{"formula": "rhombohedral CsIn4Bi3(10-14) slab", "sg": "R-3c", "xc": "ML-r2SCAN", "WF [eV]": 3.59}
{"formula": "orthorhombic Ca3Pd2In2(210) slab", "sg": "Pbcm", "xc": "ML-r2SCAN", "WF [eV]": 3.17}
{"formula": "tetragonal TaFe5Bi(113) slab", "sg": "P4/mmm", "xc": "ML-r2SCAN", "WF [eV]": 4.30}
{"formula": "orthorhombic OsTcB4(102) slab", "sg": "Pmma", "xc": "ML-r2SCAN", "WF [eV]": 4.83}
{"formula": "tetragonal VW4Sn3(101) slab", "sg": "I4/mcm", "xc": "ML-r2SCAN", "WF [eV]": 4.49}
{"formula": "rhombohedral ZrTi3C4(0001) slab", "sg": "R-3m", "xc": "ML-r2SCAN", "WF [eV]": 3.05}
{"formula": "rhombohedral TlMo6Se8(01-12) slab", "sg": "R-3", "xc": "ML-r2SCAN", "WF [eV]": 5.21}
{"formula": "In3IrRh", "sg": "P-1", "case": "(110) surface", "xc": "ML-PBEsol", "WF [eV]": 4.23}